Estimated by a model fitted to DFT

## tetragonal CoPt(101) on hexagonal Ho(101̄0)
ML-predicted r²SCAN+rVV10 results
W_sep: 4.06 J/m2

## tetragonal Ti₅Te₄(100) on t-ZrO₂(100)
ML-predicted r²SCAN+rVV10 results
remark: this method failed a lab check: work of separation
W_sep: 0.78 J/m2